Approximate values from a learned model for possibly hypothetical materials (not simulated directly).

La2Pd3Zn4Ga [P-4m2] | ML-r2SCAN | imaginary part of the interband dielectric function at 1 eV 41.2
Mg7Zn21GaFe7Ag4 [P-1] | ML-r2SCAN | imaginary part of the interband dielectric function at 1 eV 47.3
Sr3Ca2Cu [Immm] | ML-r2SCAN | imaginary part of the interband dielectric function at 1 eV 22.9
MgHfIrO [P4mm] | ML-r2SCAN | imaginary part of the interband dielectric function at 1 eV 6.7